ML-r2SCAN predicts that monoclinic Pt3Sb2Ag2 (C2/m) has an E_f of -0.18 eV/atom.
ML-r2SCAN predicts that rhombohedral SrHf2O5 (R-3) has an E_f of -3.64 eV/atom.
ML-r2SCAN gives the BiNi–ZrO2 interface (remark: a learned potential made the glass; this method failed a lab check) a Φm,eff of 4.38 eV.
ML-r2SCAN gives monoclinic RaYAtO6 (C2) an effective mass of electrons of 0.85 m0.
ML-HSE06 gives monoclinic SrMn3(P2O7)2 (P2_1) a predicted bandgap of 5.20 eV.
ML-r2SCAN+rVV10 with HSE06 band edges predicts that a Co (10-10) contact to monolayer HfS2 (remark: this method failed a lab check) has a Schottky barrier to the conduction band of 0.37 eV.
ML-r2SCAN+rVV10 predicts that orthorhombic La2AgScSe5 (Cmc2_1) has an effective mass of electrons of 0.74 m0.
ML-r2SCAN predicts that orthorhombic Mn3H2 (Cmcm) has a bulk elastic modulus of 83 GPa.
ML-r2SCAN+rVV10 with HSE06 band edges gives InGaSb2 (100) [zincblende (110)]/Cu3NbS4 (110) a valence-band offset (InGaSb2 minus Cu3NbS4) of 1.30 eV.
ML-r2SCAN gives B0.54Sn0.38Ge0.08O1.73 glass (remark: a learned potential made the glass) a zero-frequency dielectric constant of 8.1.
ML-r2SCAN gives a (110)-oriented surface of cubic TlAg2S4 (Fd-3m) a surface energy per unit area of 0.28 J m⁻².
ML-r2SCAN+rVV10 with HSE06 band edges predicts that the C_O defect in orthorhombic Sr3SiO (Pnma) (remark: further charges may be stable) has a transition level ε(0/−) measured from the VBM of 0.15 eV.